compound; method; interface energy [J/m²]
ScPd₂Ga/AlN(0001); ML-DFT (r2SCAN); 1.50